{"compound": "Zr3Co4Al2", "space_group": "C2/m", "method": "ML-r2SCAN", "reflectance (650 nm) [%]": 56.7}